glassy Te-Ge-Si (21 at.% Ge and 8 at.% Si, balance Te) by ML-r2SCAN+rVV10 (remark: a learned potential made the glass) -> formation energy relative to the pure elements 0.06 eV atom⁻¹
YPO4 (P1) by ML-r2SCAN+rVV10 -> electron band mass 2.20 m₀
PbHfO3/K0.5Na0.5SbO3 on SrSnO3(001) by an ML model of a dielectric-dependent hybrid + SOC (remark: this method failed a lab check) -> conduction-band offset (K$_{0.5}$Na$_{0.5}$SbO$_{3}$ minus PbHfO$_{3}$) -2.64 eV
Ga$_{2}$AsP(110) with a MoN overlayer by ML-r²SCAN -> interface energy -1.98 J m-2
AlHf$_{3}$C (Cmcm) by ML-r²SCAN -> free-carrier plasma frequency 4.08 eV
SiC (P6$_{3}$mc), B-for-C substitution ($\mathrm{B_{C}}$) by ML-r²SCAN (remark: further charges may be stable) -> charge-state transition level (+1/0) referenced to the VBM 0.18 eV
MgPt3O6 (Cmmm), Cl on O's site by ML-r2SCAN with HSE06 band edges (remark: further charges may be stable) -> charge-state transition level (+1/0) referenced to the VBM 0.89 eV
Cu$_{3}$Au(111) deposited on LaOBr(001) (matlockite type) by ML-r2SCAN+rVV10 with HSE06 band edges -> n-SBH 1.72 eV
C2H5KN3O3SbS2 (P-1) by ML-r2SCAN+rVV10 -> E$_{form}$ -0.70 eV atom⁻¹
Ru$_{2}$C$_{4}$O$_{9}$ (P3c1) by ML-r2SCAN+U -> bulk modulus B$_{0}$ 51.8 GPa
AlMo$_{4}$C$_{4}$(130) (I4/m) by ML-r²SCAN -> vacuum work function 4.25 eV
KHgF3 (Pm-3m), (110) surface, from the bulk band edges by ML-r²SCAN -> ionisation energy 6.59 eV